ML-r2SCAN with HSE06's shift gives amorphous Sn0.7Hf0.12Zn0.12Ge0.06O1.88 (remark: a learned potential made the glass; this method failed a lab check) a refractive index at 633 nm of 2.050.

ML-r2SCAN with HSE06's shift gives amorphous Si0.55C0.45 (mass density 2.537 g cm⁻³) (remark: a learned potential made the glass; this method failed a lab check) a refractive index at 633 nm of 3.10.

ML-r2SCAN with HSE06's shift predicts that amorphous Si0.63Zr0.31Y0.06O1.97 (remark: a learned potential made the glass; this method failed a lab check) has a refractive index at 633 nm of 1.701.

ML-r2SCAN with HSE06's shift gives amorphous Zn39B33Ni28 oxynitride with 35% N (remark: a learned potential made the glass; this method failed a lab check) a refractive index at 633 nm of 2.002.

ML-r2SCAN with HSE06's shift predicts that amorphous Si0.65Al0.23Hf0.12OxNy (N/(N+O) = 0.6) (remark: a learned potential made the glass; this method failed a lab check) has a refractive index at 633 nm of 1.952.

ML-r2SCAN with HSE06's shift gives amorphous Hf0.85Sc0.1Si0.05OxNy (N/(N+O) = 0.5) (remark: a learned potential made the glass; this method failed a lab check) a refractive index at 633 nm of 2.449.

ML-r2SCAN with HSE06's shift predicts that amorphous In0.53Sn0.36La0.11O1.68 (remark: a learned potential made the glass; this method failed a lab check) has a refractive index at 633 nm of 2.089.

ML-r2SCAN with HSE06's shift gives amorphous In0.53Zn0.29Zr0.12Ga0.06O1.415 (remark: a learned potential made the glass; this method failed a lab check) a refractive index at 633 nm of 2.100.

ML-r2SCAN with HSE06's shift predicts that amorphous Al45Sc42Fe13 oxide (remark: a learned potential made the glass; this method failed a lab check) has a refractive index at 633 nm of 1.915.

ML-r2SCAN with HSE06's shift gives amorphous Hf0.51Mg0.29La0.2O1.61 (remark: a learned potential made the glass; this method failed a lab check) a refractive index at 633 nm of 1.993.

ML-r2SCAN with HSE06's shift gives amorphous Y34La27Sc21Ir18 oxynitride with 17% N (remark: a learned potential made the glass; this method failed a lab check) a refractive index at 633 nm of 2.208.

ML-r2SCAN with HSE06's shift gives amorphous Si0.96Al0.04OxNy (N/(N+O) = 0.13) (remark: a learned potential made the glass; this method failed a lab check) a refractive index at 633 nm of 1.543.

ML-r2SCAN with HSE06's shift predicts that amorphous Sr44Si38Ga18 oxide (remark: a learned potential made the glass; this method failed a lab check) has a refractive index at 633 nm of 1.675.

ML-r2SCAN with HSE06's shift predicts that amorphous Al0.5Hf0.36Ba0.14O1.61 (remark: a learned potential made the glass; this method failed a lab check) has a refractive index at 633 nm of 1.835.

ML-r2SCAN with HSE06's shift gives amorphous Ta50Cu40Sc10 oxide (remark: a learned potential made the glass; this method failed a lab check) a refractive index at 633 nm of 2.110.

ML-r2SCAN with HSE06's shift predicts that amorphous Ga44Sn37In19 oxide (remark: a learned potential made the glass; this method failed a lab check) has a refractive index at 633 nm of 2.016.

ML-r2SCAN with HSE06's shift predicts that amorphous H0.29N0.27Si0.23B0.21 (mass density 2.616 g cm⁻³) (remark: a learned potential made the glass; this method failed a lab check) has a refractive index at 633 nm of 2.551.

ML-r2SCAN with HSE06's shift predicts that amorphous Nb0.69Bi0.31O2.19 (remark: a learned potential made the glass; this method failed a lab check) has a refractive index at 633 nm of 2.248.

ML-r2SCAN with HSE06's shift predicts that amorphous C20H22Si46Ta12 (mass density 2.413 g cm⁻³) (remark: a learned potential made the glass; this method failed a lab check) has a refractive index at 633 nm of 3.19.

ML-r2SCAN with HSE06's shift predicts that amorphous Zr0.33Al0.27Si0.23B0.17OxNy (N/(N+O) = 0.45) (remark: a learned potential made the glass; this method failed a lab check) has a refractive index at 633 nm of 2.077.

ML-r2SCAN with HSE06's shift predicts that amorphous Hf58Al36Ca6 oxide (remark: a learned potential made the glass; this method failed a lab check) has a refractive index at 633 nm of 1.949.

ML-r2SCAN with HSE06's shift predicts that amorphous Hf42Al23Mg20Ti15 oxide (remark: a learned potential made the glass; this method failed a lab check) has a refractive index at 633 nm of 1.987.

ML-r2SCAN with HSE06's shift gives amorphous La0.51Pb0.49O1.255 (remark: a learned potential made the glass; this method failed a lab check) a refractive index at 633 nm of 2.276.

ML-r2SCAN with HSE06's shift predicts that amorphous La0.59Si0.41OxNy (N/(N+O) = 0.15) (remark: a learned potential made the glass; this method failed a lab check) has a refractive index at 633 nm of 1.956.

ML-r2SCAN with HSE06's shift predicts that amorphous As51H37N12 (mass density 2.027 g cm⁻³) (remark: a learned potential made the glass; this method failed a lab check) has a refractive index at 633 nm of 2.66.

ML-r2SCAN with HSE06's shift predicts that amorphous Ga60Zn36In4 oxide (remark: a learned potential made the glass; this method failed a lab check) has a refractive index at 633 nm of 1.930.

ML-r2SCAN with HSE06's shift predicts that amorphous B74Au26 oxynitride with 40% N (remark: a learned potential made the glass; this method failed a lab check) has a refractive index at 633 nm of 1.892.

ML-r2SCAN with HSE06's shift gives amorphous H0.49Si0.25N0.16B0.1 (mass density 1.886 g cm⁻³) (remark: a learned potential made the glass; this method failed a lab check) a refractive index at 633 nm of 2.164.

ML-r2SCAN with HSE06's shift gives amorphous Sr0.95Ta0.05O1.075 (remark: a learned potential made the glass; this method failed a lab check) a refractive index at 633 nm of 1.879.

ML-r2SCAN with HSE06's shift predicts that amorphous H13La48Nb39 (mass density 2.109 g cm⁻³) (remark: a learned potential made the glass; this method failed a lab check) has a refractive index at 633 nm of 2.387.

ML-r2SCAN with HSE06's shift predicts that amorphous Ta55Sr33Nb12 oxide (remark: a learned potential made the glass; this method failed a lab check) has a refractive index at 633 nm of 1.963.

ML-r2SCAN with HSE06's shift predicts that amorphous Nb0.87Pb0.13O2.305 (remark: a learned potential made the glass; this method failed a lab check) has a refractive index at 633 nm of 2.153.